## Be2Hf (No. 194), (10-12) facet
ML-r2SCAN results
vacuum work function: 3.8 eV

## V2Ga2Fe2B7 (R-3), (10-11) surface
ML-r2SCAN results
vacuum work function: 4.7 eV

## RhBa2P (No. 38), (100) facet
ML-r2SCAN results
vacuum work function: 1.9 eV

## SbNiSi (No. 64), (131) facet
ML-r2SCAN results
vacuum work function: 4.6 eV

## BaIrGa3 (P-1), (11-1) surface
ML-r2SCAN results
vacuum work function: 3.2 eV

## ThCo2Ge2 (I4/mmm), (116) surface
ML-r2SCAN results
vacuum work function: 3.9 eV

## GaPt6Sb (No. 63), (010) facet
ML-r2SCAN results
vacuum work function: 4.8 eV

## PbNi3Co2 (No. 65), (010) facet
ML-r2SCAN results
vacuum work function: 4.1 eV

## W3Ga2N2 (P-6m2), (0001) surface
ML-r2SCAN results
vacuum work function: 4.5 eV

## Nb3SiC (No. 63), (130) facet
ML-r2SCAN results
vacuum work function: 4.3 eV

## Ir2Dy2Li (No. 71), (211) facet
ML-r2SCAN results
vacuum work function: 3.2 eV

## BiLa2Si (No. 72), (110) facet
ML-r²SCAN+rVV10 results
vacuum work function: 3.5 eV

## Nb2B3 (No. 63), (151) facet
ML-r2SCAN results
vacuum work function: 4.1 eV

## YTi2Ir3 (P-3m1), (10-14) surface
ML-r2SCAN results
vacuum work function: 3.7 eV

## CoFe15P64 (No. 5), (20-1) facet
ML-r2SCAN results
vacuum work function: 5.1 eV

## BiRhCa (No. 62), (100) facet
ML-PBEsol results
vacuum work function: 3.0 eV